{"formula": "Fm-3m SrF2(111) on P21/c TaON(100)", "xc": "ML-r²SCAN+rVV10 with HSE06 band edges", "barrier height for electrons going from TaON to SrF2 [eV]": 2.90}
{"formula": "La2Pt4ZnAs3", "sg": "P-4m2", "xc": "ML-r²SCAN", "optical dielectric constant (imaginary part, 633 nm)": 14.1}
{"formula": "orthorhombic ordered BaTe0.8S0.2", "sg": "Immm", "xc": "ML-r²SCAN+rVV10 and r²SCAN", "Eb (hole polaron) [meV]": 45}
{"formula": "monoclinic WNiCu2S6", "sg": "P2_1", "xc": "ML-r²SCAN+rVV10", "Im ε_inter at ħω = 0.75 eV": 8.8}
{"formula": "cubic BiGd3O", "sg": "Pm-3m", "xc": "ML-r²SCAN", "bulk resistivity × electron mean free path [×10⁻¹⁶ Ω m²]": 19.7}
{"formula": "orthorhombic Y2AgSnAsAu2S7", "sg": "P2_12_12_1", "xc": "ML-r²SCAN", "effective electron mass in the c direction [m_0]": 0.63}
{"formula": "tetragonal Co3Mn2Sc", "sg": "P4/mmm", "xc": "ML-r²SCAN", "Fermi-surface rms average of vF [×10⁵ m/s]": 3.65}
{"formula": "hexagonal Sn4YSrN7", "sg": "P6_3mc", "xc": "ML-r²SCAN shifted to the HSE06 gap", "birefringence Δn at 589 nm": 0.058}
{"formula": "BaO2Ca9", "sg": "P6/mmm", "xc": "ML-r²SCAN", "average phonon wavenumber [cm^-1]": 157}
{"formula": "cubic Ag3ZrGe3Te8", "sg": "P-43m", "xc": "ML-r²SCAN+rVV10", "reflectance at the local minimum of the reflection spectrum [%]": 36.5}
{"formula": "monoclinic ordered LiAg2AsTe0.5S3.5", "sg": "Pm", "xc": "ML-r²SCAN+rVV10", "vt [km/s]": 1.63}
{"formula": "trigonal In6NiSr2", "sg": "P-3m1", "xc": "ML-r²SCAN", "largest intraband plasma frequency [eV]": 4.55}
{"formula": "orthorhombic InRh6Fe5", "sg": "Immm", "xc": "ML-r²SCAN", "mass density [g/cm^3]": 10.1}
{"formula": "OP", "sg": "I41/amd", "case": "neutral O vacancy, O-rich", "xc": "ML-r²SCAN", "defect formation energy (no ionic relaxation) [eV]": 4.60}
{"formula": "rhombohedral Pd3Hf4", "sg": "R-3m", "xc": "ML-r²SCAN", "bulk resistivity × electron mean free path [×10⁻¹⁶ Ω m²]": 14.1}
{"formula": "hexagonal TaSi2(10-10)/tetragonal FePd(101) junction", "xc": "ML-r²SCAN+rVV10", "junction contact potential [eV]": -0.66}
{"formula": "HfCuSnPt7W", "sg": "P-42m", "xc": "ML-r²SCAN", "spin polarization of the current [%]": 9}
{"formula": "rhombohedral SrZnTe2O8", "sg": "R-3", "xc": "ML-r²SCAN", "me* in the ab plane [m_0]": 0.41}
{"formula": "CdSb-type zinc monoarsenide", "case": "absolute temperature 300 K", "xc": "ML-r²SCAN", "lattice thermal conductivity along the c axis [W m⁻¹ K⁻¹]": 3.34}
{"formula": "cubic AlZnPtNb", "sg": "F-43m", "xc": "ML-r²SCAN", "Im ε_inter at ħω = 1.25 eV": 29.4}
{"formula": "rhombohedral AlMnLaF12", "sg": "R-3", "case": "absolute temperature 300 K", "xc": "ML-r²SCAN+U", "median speed of heat-carrying phonons [km/s]": 2.29}
{"formula": "cubic Zn7BeTe8", "sg": "F-43m", "xc": "ML-r²SCAN+rVV10 and r²SCAN", "maximum shear piezoelectric coefficient d [pC/N]": 1.32}
{"formula": "orthorhombic GaPt2La3", "sg": "Ibam", "xc": "ML-r²SCAN", "reflectance at 650 nm [%]": 57.3}
{"formula": "Ag2PdCl8", "sg": "C2/m", "xc": "ML-r²SCAN with spin–orbit coupling", "r2SCAN+SOC band gap [eV]": 0.93}
{"formula": "orthorhombic trifluorosulfonium tetrafluoroborate", "sg": "Pnma", "xc": "ML-r²SCAN shifted to the HSE06 gap", "optical absorption coefficient for vertical transitions at a wavelength of 589 nm [per μm]": 0.0}
{"formula": "monoclinic Pt2Ca3Sb4", "sg": "C2/m", "xc": "ML-r²SCAN", "abs. cross section per particle volume (small sphere in water, 700–1350 nm) [μm²/μm³]": 5.97}
{"formula": "AlxGa1−xSb (x = 0.6875)/AlAs1−xSbx (x = 0.875) heterostructure grown on Al0.75Ga0.25Sb(001)", "xc": "ML-HSE06 with spin–orbit coupling", "estimated Eg(AlAs0.125Sb0.875) [eV]": 1.46}
{"formula": "GaAgCd", "sg": "P42/mmc", "xc": "ML-r²SCAN", "density of states at the Fermi energy [per eV per atom]": 0.308}
{"formula": "trigonal MnRhBaO6", "sg": "P312", "xc": "ML-r²SCAN", "average phonon wavenumber [cm^-1]": 360}
{"formula": "monoclinic POAt3", "sg": "C2", "xc": "ML-r²SCAN+rVV10 and r²SCAN", "unsigned hydrostatic piezo coefficient dh [pC/N]": 21.27}
{"formula": "tetragonal Ba11P4N6", "sg": "P4/nbm", "xc": "ML-r²SCAN", "bulk modulus [GPa]": 40}
{"formula": "tetragonal Al4In3AuLa2", "sg": "P-4m2", "xc": "ML-r²SCAN", "DOS(EF) [per eV per atom]": 0.248}